Rough figures, taken from calculations and perturbed at random.

Modelling the junction between Sr0.5Pb0.5Zr0.25Sn0.75O3 and SrxPb1−xZrO3 (x = 0.5) on a (001) Sr0.5Pb0.5ZrO3 substrate (remark: this method failed a lab check: barrier for electrons) with approximate dielectric-dependent hybrid + spin-orbit coupling, one finds that the CBO (Sr0.5Pb0.5ZrO3 − Sr0.5Pb0.5Zr0.25Sn0.75O3) is about 0.38 eV.
Question: For the junction between Si and Ge on a (001) Si substrate, what is the CBO (Ge − Si) in approximate HSE06 + spin-orbit coupling? Answer: 0.42 eV.
If you need the CBO (In0.0625Al0.25Ga0.6875N − AlN) for AlN/In0.0625Al0.25Ga0.6875N on AlN(0001), approximate HSE06 + spin-orbit coupling gives about -1.43 eV.
Going by approximate HSE06 + spin-orbit coupling, the CBO (In0.75Al0.125Ga0.125As − InP) for InP/In0.75Al0.125Ga0.125As on InP(001) should be about -0.53 eV.
Within approximate HSE06 + spin-orbit coupling, the CBO (Al0.75Ga0.25As0.5625Sb0.4375 − In0.5625Al0.1875Ga0.25As) for In0.5625Al0.1875Ga0.25As/Al0.75Ga0.25As0.5625Sb0.4375 on InP(001) comes to 0.6 eV.
This section concerns the junction between Hg0.5625Zn0.4375S0.4375Se0.5625 and CdxMg1−xS (x = 0.9375) on a (001) Cd0.9375Mg0.0625S substrate, whose CBO (Cd0.9375Mg0.0625S − Hg0.5625Zn0.4375S0.4375Se0.5625) in approximate HSE06 + spin-orbit coupling is about 1.02 eV.
Using approximate HSE06 + spin-orbit coupling, we find that the CBO (GaP0.5625Sb0.4375 − AlP) for the junction between AlP and GaP1−xSbx (x = 0.4375) on a (001) AlAs0.75P0.25 substrate is about 0.70 eV.
For the CBO (Ba0.5Ca0.5SnO3 − KTaO3) for the junction between KTaO3 and BaxCa1−xSnO3 (x = 0.5) on a (001) SrZr0.5Sn0.5O3 substrate (remark: this method failed a lab check: barrier for electrons), the approximate dielectric-dependent hybrid + spin-orbit coupling value is -0.24 eV.
The CBO (Al0.875Ga0.125As0.625Sb0.375 − In0.3125Ga0.6875As0.9375Sb0.0625) for the junction between In0.3125Ga0.6875As0.9375Sb0.0625 and Al0.875Ga0.125As0.625Sb0.375 on a (001) In0.625Ga0.375P substrate, according to approximate HSE06 + spin-orbit coupling, is about 0.7 eV.
The table lists the approximate HSE06 + spin-orbit coupling CBO (Al0.5625Ga0.4375As0.125Sb0.875 − Al0.75Ga0.25As0.1875Sb0.8125) for the junction between Al0.75Ga0.25As0.1875Sb0.8125 and Al0.5625Ga0.4375As0.125Sb0.875 on a (110) GaSb substrate as 0.07 eV.
In this work, the CBO (SrSnO3 − LaLuO3) for LaLuO3/SrSnO3 on PbSnO3(001) (remark: this method failed a lab check: barrier for electrons) at the approximate dielectric-dependent hybrid + spin-orbit coupling level is -3.4 eV.
Evaluating the CBO (Al0.375Ga0.625As0.125P0.875 − Al0.1875Ga0.8125As) for the junction between AlxGa1−xAs (x = 0.1875) and Al0.375Ga0.625As0.125P0.875 on a (001) GaAs substrate with approximate HSE06 + spin-orbit coupling gives about -0.3 eV.
Checked the approximate HSE06 + spin-orbit coupling CBO (In0.4375Ga0.5625As0.25Sb0.75 − In0.125Ga0.875Sb) for the junction between InxGa1−xSb (x = 0.125) and In0.4375Ga0.5625As0.25Sb0.75 on a (001) InAs substrate and got about -0.31 eV.
